## amorphous zirconium titanium niobium oxide (Ti/(Zr+Ti+Nb) = 0.31, Nb/(Zr+Ti+Nb) = 0.1)
ML-r2SCAN+rVV10 results
remark: a learned potential made the glass
modulus of elasticity in tension: 130 GPa

## a-ZrTaSrON (24.7 at.% Zr, 9 at.% Ta, 5.5 at.% Sr, 27.3 at.% O and 33.4 at.% N)
ML-r2SCAN+rVV10 results
remark: a learned potential made the glass
modulus of elasticity in tension: 126 GPa

## amorphous indium tin magnesium gallium oxide (Sn/(In+Sn+Mg+Ga) = 0.18, Mg/(In+Sn+Mg+Ga) = 0.17, Ga/(In+Sn+Mg+Ga) = 0.03)
ML-r2SCAN+rVV10 results
remark: a learned potential made the glass
modulus of elasticity in tension: 115 GPa

## amorphous Zn32Si30As21Ge17 oxide
ML-r2SCAN+rVV10 results
remark: a learned potential made the glass
modulus of elasticity in tension: 61 GPa

## amorphous Ta38Cr29Hf22Zr11 oxide
ML-r2SCAN+rVV10 results
remark: a learned potential made the glass
modulus of elasticity in tension: 90 GPa

## amorphous Cu-Ca-Ni alloy (23 at.% Ca and 20 at.% Ni, balance Cu)
ML-DFT-r2SCAN results
remark: a learned potential made the glass; the modulus is about 15% above a fully relaxed glass's
modulus of elasticity in tension: 58 GPa

## amorphous Al55La28Ti17 oxide
ML-r2SCAN+rVV10 results
remark: a learned potential made the glass
modulus of elasticity in tension: 108 GPa

## a-Ge-As-Te (28 at.% As and 21 at.% Te, balance Ge)
ML-r2SCAN+rVV10 results
remark: a learned potential made the glass
modulus of elasticity in tension: 43.0 GPa

## amorphous H25B41Mg21Mo13 at 2.620 g/cm³
ML-r2SCAN+rVV10 results
remark: a learned potential made the glass
modulus of elasticity in tension: 227 GPa

## amorphous hafnium titanium lutetium oxide (Ti/(Hf+Ti+Lu) = 0.22, Lu/(Hf+Ti+Lu) = 0.09)
ML-r2SCAN+rVV10 results
remark: a learned potential made the glass
modulus of elasticity in tension: 142 GPa

## amorphous Zr69Al31 oxide
ML-r2SCAN+rVV10 results
remark: a learned potential made the glass
modulus of elasticity in tension: 144 GPa

## a-H-Ca-W (33 at.% Ca and 15 at.% W, balance H, 1.526 g/cc)
ML-r2SCAN+rVV10 results
remark: a learned potential made the glass
modulus of elasticity in tension: 37.4 GPa

## a-Ge-Ni-Y-Si (13 at.% Ni, 11 at.% Y and 11 at.% Si, balance Ge)
ML-DFT-r2SCAN results
remark: a learned potential made the glass; the modulus is about 15% above a fully relaxed glass's
modulus of elasticity in tension: 82 GPa

## amorphous Hf94Cu6 oxide
ML-r2SCAN+rVV10 results
remark: a learned potential made the glass
modulus of elasticity in tension: 149 GPa

## amorphous silicon tin aluminum oxide (Sn/(Si+Sn+Al) = 0.3, Al/(Si+Sn+Al) = 0.16)
ML-r2SCAN+rVV10 results
remark: a learned potential made the glass
modulus of elasticity in tension: 80 GPa

## amorphous aluminum lanthanum niobium oxide (La/(Al+La+Nb) = 0.31, Nb/(Al+La+Nb) = 0.11)
ML-r2SCAN+rVV10 results
remark: a learned potential made the glass
modulus of elasticity in tension: 103 GPa

## amorphous H57Si43 at 2.073 g/cm³
ML-r2SCAN+rVV10 results
remark: a learned potential made the glass
modulus of elasticity in tension: 72 GPa

## a-LaBSiON (19.4 at.% La, 18.6 at.% B, 4.2 at.% Si, 42.8 at.% O and 15 at.% N)
ML-r2SCAN+rVV10 results
remark: a learned potential made the glass
modulus of elasticity in tension: 74 GPa

## a-SiTiGeON (26.5 at.% Si, 8.2 at.% Ti, 1.1 at.% Ge, 49.4 at.% O and 14.8 at.% N)
ML-r2SCAN+rVV10 results
remark: a learned potential made the glass
modulus of elasticity in tension: 100 GPa

## amorphous N47Hf48Al5 oxide
ML-r2SCAN+rVV10 results
remark: a learned potential made the glass
modulus of elasticity in tension: 84 GPa

## a-Se-Si-Sb (14 at.% Si and 6 at.% Sb, balance Se)
ML-r2SCAN+rVV10 results
remark: a learned potential made the glass
modulus of elasticity in tension: 12.6 GPa

## amorphous silicon boron titanium oxide (B/(Si+B+Ti) = 0.16, Ti/(Si+B+Ti) = 0.11)
ML-r2SCAN+rVV10 results
remark: a learned potential made the glass
modulus of elasticity in tension: 55 GPa

## amorphous tantalum titanium silicon oxide (Ti/(Ta+Ti+Si) = 0.21, Si/(Ta+Ti+Si) = 0.17)
ML-r2SCAN+rVV10 results
remark: a learned potential made the glass
modulus of elasticity in tension: 89 GPa

## amorphous Fe-Ir-Ca alloy (34 at.% Ir and 3 at.% Ca, balance Fe)
ML-DFT-r2SCAN results
remark: a learned potential made the glass; the modulus is about 15% above a fully relaxed glass's
modulus of elasticity in tension: 141 GPa